At the ML-hybrid DFT (HSE06) level, Eu2SnF6 [R-3m] shows a predicted band gap of 0.92 eV.
According to ML-DFT (r2SCAN), a pair of B_Bi and Bi_B antisite defects in B16BiAs8P7 [I-4] (charge: 0) has an energy to exchange two nearby atoms of 1.74 eV.
According to ML-hybrid DFT (HSE06), the (0 1 0) surface of Hg2SiO4 [Fddd] (from the bulk band edges) has an ionization energy of 7.95 eV.
At the ML-DFT (r2SCAN) level, a dilute Ge impurity in face-centered cubic Ag shows a heat of solution from its element of 0.46 eV.
At the ML-r2SCAN+rVV10 with HSE06 band edges level, ZnS(110) [F-43m] covered by RuO2(110) [P4_2/mnm] (remark: this method failed a lab check) shows an electron barrier of 2.19 eV.
According to ML-r2SCAN+rVV10, In2Cu2NpTe4 [C2/m] has a hole mass of 0.56 m_e.
According to ML-DFT (r2SCAN), the (01-14) surface of ordered GaSe0.75S0.25 [P3m1] has an adsorption energy of NH3 by r2SCAN of -1.21 eV.
At the ML-DFT (r2SCAN) level, amorphous Co45Ni19Hf16P20 alloy (remark: a learned potential made the glass) shows a density of 9.78 g/cm³.
At the ML-r2SCAN+rVV10 with HSE06 band edges level, R-3 Ba2BiSbO6(11-20) on R-3c Al2O3(0001) shows a valence offset (film less substrate) of 1.81 eV.
At the ML-DFT (r2SCAN) level, La2Ag3Au [Pmm2] shows a plasma frequency of 4.12 eV.
According to ML-r2SCAN+rVV10 with HSE06 band edges, Li substituting for Mg in ordered Mg0.25Cd0.75Te [I-42m] (remark: further charges may be stable) has a transition level above valence band (0/-1) of 0.11 eV.
According to ML-r2SCANh, TbGaS3 [P21/m] has an energy of formation of -1.64 eV/atom.